Hf18.1La16.2Sr2.6O63.1 glass; ML-r2SCAN+rVV10 (remark: a learned potential made the glass); ΔEf: -3.7 eV atom⁻¹
Si16.6Zr10.7La7.3O65.5 glass; ML-r2SCAN+rVV10 (remark: a learned potential made the glass); ΔEf: -3.4 eV atom⁻¹
amorphous B58Sc22Ti20 oxide; ML-r2SCAN+rVV10 (remark: a learned potential made the glass); ΔEf: -3.0 eV atom⁻¹
In22.2Zr8.4Al7.7O61.7 glass; ML-r2SCAN+rVV10 (remark: a learned potential made the glass); ΔEf: -2.5 eV atom⁻¹
amorphous Ge24Te54S22; ML-r2SCAN+rVV10 (remark: a learned potential made the glass); ΔEf: 0.0 eV atom⁻¹
glassy iron-hafnium-boron (48 at.% Fe, 17 at.% Hf and 35 at.% B); ML-r²SCAN (remark: a learned potential made the glass); ΔEf: -0.2 eV atom⁻¹
silicon-tellurium-sulfur glass (26 at.% Si, 64 at.% Te and 10 at.% S); ML-r2SCAN+rVV10 (remark: a learned potential made the glass); ΔEf: -0.1 eV atom⁻¹
Al18.5Si14.7B4.5O59.2N3.1 glass; ML-r2SCAN+rVV10 (remark: a learned potential made the glass); ΔEf: -2.9 eV atom⁻¹
Ge27.8Mg8.3O63.9 glass; ML-r2SCAN+rVV10 (remark: a learned potential made the glass); ΔEf: -2.0 eV atom⁻¹
arsenic-antimony-tellurium-selenium glass (4 at.% As, 47 at.% Sb, 27 at.% Te and 22 at.% Se); ML-r2SCAN+rVV10 (remark: a learned potential made the glass); ΔEf: 0.0 eV atom⁻¹
amorphous Hf81Cu19 oxide; ML-r2SCAN+rVV10 (remark: a learned potential made the glass); ΔEf: -3.4 eV atom⁻¹
niobium-germanium-selenium glass (32 at.% Nb, 53 at.% Ge and 15 at.% Se); ML-r2SCAN+rVV10 (remark: a learned potential made the glass); ΔEf: -0.2 eV atom⁻¹
Sr25.5Si16.3O58.2 glass; ML-r2SCAN+rVV10 (remark: a learned potential made the glass); ΔEf: -3.2 eV atom⁻¹
amorphous C32Si20N30H18 at 2.996 g/cm³; ML-r2SCAN+rVV10 (remark: a learned potential made the glass); ΔEf: -0.3 eV atom⁻¹
SiC:H glass (88 at.% Si, 5 at.% C and 7 at.% H, 2.430 g/cm3); ML-r2SCAN+rVV10 (remark: a learned potential made the glass); ΔEf: 0.3 eV atom⁻¹
Si20.5Al17.4O52.2N9.9 glass; ML-r2SCAN+rVV10 (remark: a learned potential made the glass); ΔEf: -2.7 eV atom⁻¹
amorphous Co60B20Fe14Cr6; ML-r²SCAN (remark: a learned potential made the glass); ΔEf: 0.0 eV atom⁻¹
Hf21.9Sr17.2O60.9 glass; ML-r2SCAN+rVV10 (remark: a learned potential made the glass); ΔEf: -3.6 eV atom⁻¹
amorphous Si52Li18Ca17Ti13 oxide; ML-r2SCAN+rVV10 (remark: a learned potential made the glass); ΔEf: -3.0 eV atom⁻¹
Si28.3Zr5O66.7 glass; ML-r2SCAN+rVV10 (remark: a learned potential made the glass); ΔEf: -3.1 eV atom⁻¹
amorphous Ge41Te40Se19; ML-r2SCAN+rVV10 (remark: a learned potential made the glass); ΔEf: 0.0 eV atom⁻¹
Zn17.4In13Ga13O56.5 glass; ML-r2SCAN+rVV10 (remark: a learned potential made the glass); ΔEf: -1.8 eV atom⁻¹
amorphous Mo oxynitride with 64% N; ML-r2SCAN+rVV10 (remark: a learned potential made the glass); ΔEf: -1.1 eV atom⁻¹
glassy Nb3Sn; ML-r2SCAN+rVV10 (remark: a learned potential made the glass); ΔEf: 0.0 eV atom⁻¹